Estimates for ideal, clean interfaces

ML-estimated r2SCAN+rVV10 run on film of TiGa3(001) on AlP(110) (remark: this method failed a lab check: work of separation) finished: ideal work of separation (W_sep) = 1.8 J m⁻²
ML-estimated r2SCAN+rVV10 run on film of InTe(100) on TiGe2(010) finished: ideal work of separation (W_sep) = 0.9 J m⁻²
ML-estimated r2SCAN+rVV10 run on Fd-3m LaRh2(100) on Fm-3m RbBr(100) (remark: this method failed a lab check: work of separation) finished: ideal work of separation (W_sep) = 0.5 J m⁻²
ML-estimated r2SCAN+rVV10 run on Imm2 Cu2GeTe3(101) on P63/mmc Ta3AlC2(0001) finished: ideal work of separation (W_sep) = 2.8 J m⁻²
ML-estimated r2SCAN+rVV10 run on film of HoTl(110) on Lu2WO6(101) (remark: this method failed a lab check: work of separation) finished: ideal work of separation (W_sep) = 2.1 J m⁻²
ML-estimated r2SCAN+rVV10 run on film of AlN(0001)A on KCuO2(110) finished: ideal work of separation (W_sep) = 1.5 J m⁻²